Estimated by a model fitted to DFT

When H interstitial, q = -1 in In2O3 (bixbyite) is calculated with ML-estimated HSE06, the long-range migration barrier is 1.35 eV.
We ran ML-estimated r2SCAN on P atom at an interstitial site [0] in 3C-SiC and found that its rate-limiting migration barrier is 1.53 eV.
When the Co interstitial directly beside the Te-on-Si substitution in diamond cubic Si [Fd-3m] is calculated with ML-predicted HSE06, the fixed-charge binding energy (q = +3) is -0.83 eV.
We ran ML-HSE06 on Be on B's site next to interstitial vanadium (V, which isn't a vacancy) in h-BN [P63/mmc] and found that its pair binding energy (neutral pair from neutral constituents, positive means attraction) is 5.35 eV.
We ran estimated r2SCAN on vacancy-mediated Se_O (V_O partner), q = 0 in TiO2 [I41/amd] (anatase) and found that its migration energy is 2.85 eV.
When a complex of the Sn-on-Zr substitution and the Mg-on-Zr substitution at nearest-neighbour separation in monoclinic ZrO2 is calculated with ML-predicted HSE06 (remark: shallow levels aren't counted), the transition level above valence band (-2/-4) is 4.45 eV.
We ran ML-HSE06 on a cobalt atom at an interstitial site beside scandium on the gallium site in crystalline InGaZnO4, with Ga and Zn ordered in rows and found that its complex binding energy with E_F at the valence band's top is 0.13 eV.
When the Ba_Si substitutional defect directly beside an interstitial Si atom in α-quartz SiO2 is calculated with ML-HSE06, the complex binding energy for total charge +2 is 3.51 eV.
When the Y-on-Ga substitution next to the P_Ga substitutional defect in wurtzite GaN [P63mc] is calculated with surrogate HSE06, the charge-conserving binding energy for P_Ga(+2) + Y_Ga(0) → P_Ga–Y_Ga(+2) is 0.29 eV.
When the 1NN complex of In occupying one Hf site with interstitial Be in m-HfO2 is calculated with ML-predicted HSE06, the stabilization energy of the pair in In_Hf(-1) + Be_i(-2) → In_Hf–Be_i(-3) is 0.07 eV.
We ran ML-estimated HSE06 on interstitial C diffusion in GeO2 [P3121] (α-quartz, charge 0) and found that its migration energy is 2.39 eV.
We ran surrogate HSE06 on a complex of an As atom occupying a S site and substitutional Nb on the Mo sublattice in 2H-MoS2 [P63/mmc] (remark: shallow levels aren't counted) and found that its 0/-1 ionization level above the VBM is 0.36 eV.
When the oxygen vacancy next to an extra, interstitial iron atom in α-Al2O3 is calculated with surrogate HSE06 (remark: shallow levels aren't counted), the energy of the +1/0 transition above the valence band top is 5.42 eV.
When a Bi atom occupying a C site beside As on the C site in cubic diamond (C) is calculated with estimated HSE06, the binding energy of the +1 complex is -1.37 eV.
We ran surrogate r2SCAN on the As interstitial [+2] in GaP (zinc-blende) and found that its diffusion barrier is 0.92 eV.
When the 1NN complex of the S_N substitutional defect with a single N vacancy in beta-Si3N4 [P63/m] is calculated with estimated HSE06 (remark: shallow levels aren't counted), the +2/0 transition level relative to the CBM (downward) is 3.78 eV.
We ran ML-estimated r2SCAN on Sb in interstitial configuration in the -1 charge state in CaF2 [Fm-3m] (fluorite-type) and found that its migration enthalpy is 0.7 eV.
We ran ML-r2SCAN on interstitially diffusing Se in the +2 charge state in wurtzite AlN and found that its migration barrier is 1.6 eV.
We ran ML-estimated HSE06 on a N_O substitution paired with interstitial nickel in cubic Sc2O3 and found that its binding energy (positive if they attract) (between neutral defects) is 2.2 eV.
When a complex of As occupying one La site and Si occupying one Al site at nearest-neighbour separation in rhombohedral LaAlO3 [R-3c] is calculated with ML-estimated HSE06, the charge-conserving binding energy for As_La(0) + Si_Al(+1) → As_La–Si_Al(+1) is 0.19 eV.
When a N atom occupying a Te site beside Ga substituting for Zn in zinc-blende ZnTe is calculated with surrogate HSE06, the charge-conserving binding energy for Ga_Zn(+1) + N_Te(-1) → Ga_Zn–N_Te(0) is 0.6 eV.
We ran ML-estimated r2SCAN on Cl hopping via vacancies in ZrSiO4 [I41/amd] (zircon-type, on O's site, paired with a vacancy of O, charge +1) and found that its migration energy is 4.11 eV.
When diffusing Ge interstitials, q = +2 in SnO2 [P42/mnm] (rutile) is calculated with ML-estimated r2SCAN, the energy barrier for diffusion (excluding formation) is 1.05 eV.
We ran ML-predicted r2SCAN on gold migration by the interstitial mechanism in YF3 [Pnma] (orthorhombic, charge +3) and found that its long-range migration barrier is 1.94 eV.
We ran ML-predicted HSE06 on a complex of As on the Si sublattice and the Na_i defect at nearest-neighbour separation in SiGe, ordered as zinc blende (the real alloy is random) and found that its E_B (neutral) is 0.16 eV.
We ran ML-HSE06 on an extra, interstitial Zn atom beside a Cl atom occupying an O site in wurtzite ZnO and found that its binding energy evaluated at the valence band's top is -1.07 eV.
When aluminum hopping via vacancies in CoSi2 [Fm-3m] (fluorite-type, on Si's site, paired with a vacancy of Si) is calculated with ML-predicted r2SCAN, the migration barrier is 2.02 eV.
We ran ML-estimated HSE06 on Fe on Ga's site next to N on As's site in zinc-blende GaAs [F-43m] (remark: shallow levels aren't counted) and found that its 0/-1 level, VBM-referenced is 0.37 eV.
We ran ML-estimated HSE06 on the +2 state of C interstitial in HfSiO4 (zircon-type) and found that its hopping barrier for long-range diffusion is 1.92 eV.
We ran ML-predicted HSE06 on a vacant magnesium site paired with interstitial copper in MgO [Fm-3m] (remark: shallow levels aren't counted) and found that its transition level above valence band (+1/0) is 1.03 eV.
When the Be_Ge-Ga_Ge complex in germanium is calculated with ML-predicted HSE06, the charge-neutral pair binding energy is -0.23 eV.
When substitutional Ca on the Ce site directly beside interstitial N in fluorite CeO2 is calculated with ML-predicted HSE06, the energy gain upon Ca_Ce(-2) + N_i(0) → Ca_Ce–N_i(-2) is 0.53 eV.